## Ti3AlC2 on a 4H-SiC(000-1) substrate
ML-r²SCAN with HSE06 band edges results
remark: this method failed a lab check
Schottky barrier Φ_n: 0.49 eV

## Zr2Ga on a Si(110) substrate
ML-r²SCAN with HSE06 band edges results
remark: this method failed a lab check
Schottky barrier Φ_n: 0.31 eV

## Cr3Ga on a ZnTe(110) substrate
ML-r²SCAN with HSE06 band edges results
remark: this method failed a lab check
Schottky barrier Φ_n: 1.08 eV

## Zr3In on a diamond(110) substrate
ML-r²SCAN with HSE06 band edges results
remark: this method failed a lab check
Schottky barrier Φ_n: 4.36 eV

## HfGe2 on O-terminated diamond(110)
ML-r²SCAN with HSE06 band edges results
remark: this method failed a lab check
Schottky barrier Φ_n: 3.31 eV

## ZrRuSi on a BAs(001) substrate
ML-r²SCAN with HSE06 band edges results
remark: this method failed a lab check
Schottky barrier Φ_n: 1.16 eV

## TaPt3 on a Ge(001) substrate
ML-r²SCAN with HSE06 band edges results
remark: this method failed a lab check
Schottky barrier Φ_n: 0.59 eV

## AuSb2 on a 3C-SiC(110) substrate
ML-r²SCAN with HSE06 band edges results
remark: this method failed a lab check
Schottky barrier Φ_n: 0.52 eV

## EuSi2 on a H-terminated diamond(110) substrate
ML-r²SCAN with HSE06 band edges results
remark: this method failed a lab check
Schottky barrier Φ_n: 4.01 eV

## ZrNi3 on 3C-SiC(001)
ML-r²SCAN with HSE06 band edges results
remark: this method failed a lab check
Schottky barrier Φ_n: 0.61 eV

## IrO2 on a Si(110) substrate
ML-r²SCAN with HSE06 band edges results
remark: this method failed a lab check
Schottky barrier Φ_n: 0.46 eV

## ScAg on an AlGaN2(10-10) substrate
ML-r²SCAN with HSE06 band edges results
remark: this method failed a lab check
Schottky barrier Φ_n: 1.42 eV

## Nb3Pt on Si(001), with segregated As
ML-r²SCAN with HSE06 band edges results
remark: this method failed a lab check
Schottky barrier Φ_n: 0.38 eV

## YSe on β-Ga2O3(100)
ML-r²SCAN with HSE06 band edges results
remark: this method failed a lab check
Schottky barrier Φ_n: 0.17 eV

## Ti2N on a GaN(000-1) substrate
ML-r²SCAN with HSE06 band edges results
remark: this method failed a lab check
Schottky barrier Φ_n: 0.76 eV

## Pd2Ge on a 4H-SiC(000-1) substrate
ML-r²SCAN with HSE06 band edges results
remark: this method failed a lab check
Schottky barrier Φ_n: 1.13 eV